Within ML-r2SCAN, CdMg₂O₃ in P3̄m1 is found to have an effective mass of holes in the c direction of 2.33 m_0.